Surrogate-model predictions

Compound	Method	Remark	Result
Mo3Te4(01-12) with a TbZn(110) overlayer	ML-r2SCAN+rVV10	-	work of separation (WoS) 1.86 J m⁻²
Cu3Au(111)–NbO(110) interface	ML-r2SCAN+rVV10	this method has passed no lab check, and failed one on pairs that react	interfacial cleavage energy 2.99 J m⁻²
ZrSi2(010) with a Ti2O3(0001) overlayer	ML-r2SCAN+rVV10	-	work of separation (WoS) 2.54 J m⁻²
P63/mmc CuS(0001) on P63/mcm Zr5Al3C(10-11)	ML-r2SCAN+rVV10	-	work of separation (WoS) 3.65 J m⁻²
CsBr(100) with a TiGe2(001) overlayer	ML-r2SCAN+rVV10	this method failed a lab check: work of separation	work of separation (WoS) 0.43 J m⁻²
Cu2ZnSiS4(010) with a Cu2HgSiTe4(103) overlayer	ML-r2SCAN+rVV10	-	work of separation (WoS) 0.35 J m⁻²
Sc(0001)–Pd2Si(10−11) interface	ML-r2SCAN+rVV10	this method has passed no lab check, and failed one on pairs that react	interfacial cleavage energy 3.68 J m⁻²
I4/mcm Hf2Ge(112) on I4/mmm TiAl3(101)	ML-r2SCAN+rVV10	-	work of separation (WoS) 3.39 J m⁻²
Ba(110)–LiGaO2(010) interface	ML-r2SCAN+rVV10	this method failed a lab check: a work of adhesion's change between two substrates	interfacial cleavage energy 1.68 J m⁻²
cubic ZrO2(111) with a SrSb2O6(11-20) overlayer	ML-r2SCAN+rVV10	-	work of separation (WoS) 1.92 J m⁻²
Cmcm ZrGe2(021) on P4/mbm Nb3B2(100)	ML-r2SCAN+rVV10	-	work of separation (WoS) 3.07 J m⁻²
NdOCl(001) with a GaP(110) overlayer	ML-r2SCAN+rVV10	-	work of separation (WoS) 0.27 J m⁻²